# A fitted model's guesses for real and hypothetical materials (not first-principles results)

ML-r2SCAN meta-GGA predicts that the K4CdOF4(001) surface (I4/mmm, #139) has a valence band maximum below the vacuum level of 2.70 eV.